| crystal | space group | case | functional | remark | result |
|---|---|---|---|---|---|
| melt-quenched amorphous 72.8ZnO–15.6Ga₂O₃–11.6HfO₂ (mol%) | - | - | ML-r2SCAN+rVV10 | a learned potential made the glass | Young's modulus 100 GPa |
| Cl₆MgRb₄ | R3̄c | - | ML-r2SCAN+rVV10 | - | predicted band gap Eg 5.46 eV |
| Cs2TlYAt6 | P21/c | - | ML-r2SCAN+rVV10 | - | predicted band gap Eg 2.88 eV |
| Sb₃Zn on an a-ZrO₂ substrate | - | - | ML-r²SCAN | a learned potential made the glass; this method failed a lab check | effective work function 4.42 eV |
| CuO₅Y₃ | P1̄ | neutral missing Y atom, Y-rich | ML-r2SCAN+U | - | formation energy E_f 9.82 eV |
| spinel dimagnesium silicate | - | H interstitial | an ML model of the study of a defect (r2SCAN, against HSE06's band edges, with one trapped carrier's self-interaction removed) | further charges may be stable | defect formation energy E_f (EF at midgap, most favorable chemical potentials) 2.25 eV |
| PbSnO₃/BaTiO₃, coherently strained to (001)-oriented PrScO₃ | - | - | an ML model of a dielectric-dependent hybrid + SOC | this method failed a lab check | conduction band lineup (second layer measured from the first layer) -0.20 eV |
| F₆GdPd | P1̄ | - | ML-r²SCAN | without LO-TO splitting | top zone-centre optical mode 572 cm⁻¹ |
| strontium carbodiimide | R3̄m | P dopant on a N site | ML-r2SCAN with HSE06 band edges | further charges may be stable | donor level (+/0) above Ev 0.81 eV |
| melt-quenched amorphous Si₃₁In₁₁Te₅₈ | - | - | ML-r2SCAN+rVV10 | a learned potential made the glass | Young's modulus 21.6 GPa |
| Mo₂Pd | Fd3̄m | - | ML-r2SCAN+rVV10 | - | bulk modulus K 258 GPa |
| Ga₂GeMgN₄ | I4̄2m | missing Mg atom | ML-HSE06 | further charges may be stable | donor level (+/0) above Ev 1.00 eV |